Machine-learning estimates, not calculations

CsCl-type YbIn(110)/tetragonal Sn(101) by ML-r²SCAN+rVV10 -> W$_{sep}$ 1.62 J m⁻²
D8m V$_{5}$Si$_{3}$(110)/cubic LaCd(111) by ML-r²SCAN+rVV10 -> W$_{sep}$ 2.67 J m⁻²
Pm-3m YPt3(100) on P4/mbm V3B2(110) by ML-r²SCAN+rVV10 -> W$_{sep}$ 5.56 J m⁻²
orthorhombic PtSi(011)/rhombohedral Ge$_{4}$As$_{2}$Te$_{7}$(0001) by ML-r²SCAN+rVV10 (remark: this method failed a lab check: work of separation) -> W$_{sep}$ 0.75 J m⁻²
YVO$_{4}$(110)/Sr(001) interface by ML-r²SCAN+rVV10 (remark: this method failed a lab check: a work of adhesion's change between two substrates) -> W$_{sep}$ 1.08 J m⁻²
I4/mmm TiAl3(001) on Fm-3m Pd(110) by ML-r²SCAN+rVV10 -> W$_{sep}$ 5.17 J m⁻²
I4/mmm HfH2(112) on Pm-3m Ba3SnO(110) by ML-r²SCAN+rVV10 -> W$_{sep}$ 0.92 J m⁻²
cubic Na$_{2}$Se(111)/monoclinic Ta$_{2}$O$_{5}$(100) by ML-r²SCAN+rVV10 -> W$_{sep}$ 0.47 J m⁻²
P63/mmc Nb2GaC(0001) on Fm-3m Au(110) by ML-r²SCAN+rVV10 -> W$_{sep}$ 3.89 J m⁻²
tetragonal BaNb$_{4}$O$_{6}$(001)/rhombohedral PdCoO$_{2}$(0001) by ML-r²SCAN+rVV10 -> W$_{sep}$ 3.24 J m⁻²
F-43m NiMnSb(110) on Fm-3m TiC(100) by ML-r²SCAN+rVV10 -> W$_{sep}$ 2.11 J m⁻²
Cmc21 Bi2GeO5(100) on P63mc GaN(11-20) by ML-r²SCAN+rVV10 -> W$_{sep}$ 2.66 J m⁻²